Formula	Symmetry	System	Functional	Remark	Result
Pr2Hf2O7	Fd-3m, #227	-	ML-r²SCAN	-	static εr 27.5
Ga0.8125Al0.1875Sb/MgTe0.4375S0.5625 interface on AlSb(001)	-	-	ML-HSE06 + SOC	this method failed a lab check	valence band offset of Al0.1875Ga0.8125Sb with respect to MgS0.5625Te0.4375 1.63 eV
Sc3MgN4	Cmmm, #65	(201) surface	ML-r²SCAN	-	work function Φ 4.45 eV
HgRh2Se4	Fd-3m	interstitial H	ML-DD-RSH-CAM	further charges may be stable	(0/-1) thermodynamic transition level above the valence band edge 0.91 eV